These calculated values have been blurred a little, so none is exact

At the approximate HSE06 hybrid DFT level, a complex of tin at a substitutional site and a nitrogen interstitial defect (Sn_Si–N_i) in Si shows an acceptor ionization energy (0/1-) of 0.73 eV. According to approximate HSE06 hybrid DFT, a complex of lithium on the magnesium site and sodium on the magnesium site (Li_Mg–Na_Mg) in MgO has a complex binding energy (EF at the VBM, energy cost of separating the pair) of 0.58 eV. At the approximate r2SCAN meta-GGA level, vacancy-mediated chlorine diffusion on the oxygen sublattice in bixbyite Sc2O3 (3+ charge state) shows a three-dimensional migration energy of 2.16 eV. According to approximate HSE06 hybrid DFT, a complex of nitrogen on the oxygen site and scandium on the hafnium site (N_O–Sc_Hf) in ZrHfO4 in Pc (compositionally ordered alloy) has a complex binding energy ((N_O-Sc_Hf)[0] from N_O[1+] + Sc_Hf[1-], energy cost of separating the pair) of 0.57 eV. At the approximate HSE06 hybrid DFT level, a complex of magnesium on the titanium site and a hydrogen interstitial defect (Mg_Ti–H_i) in anatase TiO2 shows a complex binding energy (EF at midgap, energy cost of separating the pair) of 0.63 eV. According to approximate HSE06 hybrid DFT, a complex of tin on the hafnium site and tin on the hafnium site (Sn_Hf–Sn_Hf) in m-HfO2 has a trap level Et − Ev (0/2-) of 4.32 eV. At the approximate r2SCAN meta-GGA level, migration of the aluminum interstitial in ordered zinc-blende GaInAs2 (3+ charge state) shows a migration barrier in the (0 0 1) plane of 1.42 eV. At the approximate r2SCAN meta-GGA level, vacancy-mediated tin diffusion on the zirconium sublattice in monoclinic ZrO2 (4- charge state) shows a barrier to migration in the [0 0 1] direction of 2.83 eV.